Surrogate-model predictions

ML-r²SCAN predicts that vanadium migration by the interstitial mechanism in WS2 in P63/mmc (bulk 2H, charge +2) has a migration barrier of 1.45 eV.

estimated HSE06 gives N at an interstitial site next to Br occupying one Te site in zinc-blende CdTe a binding energy of the complex formed via Br_Te(+1) + N_i(0) → Br_Te–N_i(+1) of 0.37 eV.

ML-predicted HSE06 gives Al on Hf's site next to a vacancy of Hf in HfZrO4 in Pc (an ordered alloy) a binding energy (positive if they attract) (Al_Hf(-1) + v_Hf(-2) → Al_Hf–v_Hf(-3)) of 0.65 eV.

ML-estimated HSE06 predicts that Be substituting for Si next to an extra, interstitial Cu atom in alpha-quartz SiO2 in P3221 (remark: shallow levels aren't counted) has a E(0/-1) − E_VBM of 2.74 eV.

ML-HSE06 predicts that substitutional Re on the Ga site with a single Al atom replacing Ga as its nearest neighbour in wurtzite GaN has a binding energy (positive if they attract) (Al_Ga(0) + Re_Ga(+2) → Al_Ga–Re_Ga(+2)) of -0.04 eV.

ML-predicted HSE06 predicts that a complex of Be substituting for Hf and a Co_i interstitial in monoclinic HfO2 has a neutral complex dissociation energy of 6.54 eV.

surrogate HSE06 predicts that the La_Si-O_i complex in beta-Si3N4 (remark: shallow levels aren't counted) has a location of ε(0/-1) above the valence band edge of 1.39 eV.

ML-r2SCAN gives the +3 state of Mn(i) in Cu2O (cuprite) a hopping barrier for long-range diffusion of 0.49 eV.

surrogate r2SCAN gives S migration by the interstitial mechanism in GeO2 in P3121 (α-quartz, charge -2) a kinetic barrier to long-range diffusion of 0.46 eV.

ML-estimated r2SCAN gives the -1 state of the interstitial Br atom in Si (diamond-cubic) a long-range migration barrier of 1.07 eV.

ML-predicted HSE06 gives Ge at a La site next to W in place of one La atom in rhombohedral LaAlO3 (remark: shallow levels aren't counted) a transition level below conduction band (+4/+3) of 2.81 eV.

surrogate HSE06 gives a Li atom at an interstitial site beside C replacing an O atom in rock-salt MgO (remark: shallow levels aren't counted) a transition level above valence band (+7/+5) of 0.49 eV.

ML-estimated HSE06 gives a nearest-neighbor pair of a Ge atom occupying an In site and Ag replacing an In atom in bixbyite In2O3 (remark: shallow levels aren't counted) a +1/0 ionization level above the VBM of 0.86 eV.

ML-predicted HSE06 gives a N_i interstitial beside a Be_Al substitution in wurtzite AlN an energy gain upon Be_Al(-1) + N_i(+1) → Be_Al–N_i(0) of 1.68 eV.

ML-estimated r2SCAN gives the 0 state of Ni in interstitial configuration in Ga2O3 (β-phase) a migration barrier of 0.37 eV.

estimated HSE06 gives the Te-on-As substitution as a nearest neighbour of I substituting for As in CuAu-I ordered InGaAs2 in P-4m2 (an ordered alloy) a Fermi-level-dependent binding energy at mid-gap of -0.63 eV.

estimated r2SCAN predicts that vacancy-mediated Nb_Ti (V_Ti partner) in rock-salt TiC has an activation energy for migration of 5.56 eV.

ML-HSE06 gives a nearest-neighbor pair of Si replacing a C atom and Ag replacing a C atom in 4H-SiC (remark: shallow levels aren't counted) a E(+2/+1) − E_VBM of 0.55 eV.

surrogate HSE06 gives Ge substituting for Mo with an extra Fe atom between lattice sites as its nearest neighbour in 2H-MoS2 in P63/mmc a binding energy (positive if they attract) (between neutral defects) of 2.58 eV.

surrogate HSE06 predicts that N on O's site next to W on Y's site in cubic Y2O3 (remark: shallow levels aren't counted) has a thermodynamic charge transition level (+5/+4) from the valence band of 0.91 eV.

ML-predicted r2SCAN predicts that interstitial N atoms in the -1 charge state in hafnon, HfSiO4 has a migration barrier of 1.23 eV.

estimated HSE06 predicts that the Si_O substitutional defect with Ti occupying one La site as its nearest neighbour in hexagonal La2O3 in P-3m1 has a defect-pair binding energy for Si_O(+2) + Ti_La(+1) → Si_O–Ti_La(+3) of 1.47 eV.

estimated HSE06 predicts that a nearest-neighbor pair of a Ni interstitial and Li on the Ca site in fluorite CaF2 has a binding energy with the Fermi level at the conduction band's bottom of -0.03 eV.

ML-r2SCAN gives the +1 state of interstitial Ni in Al2O3 (θ-phase) a diffusion barrier of 0.17 eV.

ML-predicted HSE06 gives a nearest-neighbor pair of tungsten in place of one gallium atom and selenium on the oxygen site in InGaZnO4 in P2/m (an ordered alloy) (remark: shallow levels aren't counted) a transition level above valence band (+3/+2) of 1.98 eV.

ML-predicted HSE06 gives Ti occupying one B site adjacent to Nb on the B sublattice in cubic BAs in F-43m (remark: shallow levels aren't counted) a position of the +2/+1 level above the VBM of 0.53 eV.

surrogate HSE06 gives Ti substituting for Zr complexed with a vanadium interstitial in monoclinic zirconium(IV) oxide a binding energy Eb for Fermi energy at the conduction band edge (positive = bound) of 0.27 eV.

ML-estimated HSE06 gives Mo at a site normally held by Zr next to one Sb atom in place of a host Si atom in ZrSiO4 in I41/amd (remark: shallow levels aren't counted) a -1/-2 thermodynamic level below the CBM of 0.98 eV.

estimated HSE06 gives the Mg_Sn-Na_i pair in rutile SnO2 (remark: shallow levels aren't counted) a (0/-1) level measured from the valence band maximum of 0.76 eV.

ML-estimated HSE06 gives substitutional Au on the C sublattice paired with an O_C substitution in diamond (remark: shallow levels aren't counted) a location of ε(-1/-2) above the valence band edge of 4.1 eV.

surrogate HSE06 predicts that C on N's site next to Cl on N's site in c-BN (remark: shallow levels aren't counted) has a +1/-1 ionization level above the VBM of 5.57 eV.

ML-estimated HSE06 predicts that Al on Ti's site next to Y on Ti's site in rutile TiO2 has a binding energy when E_F lies at mid-gap of 0.02 eV.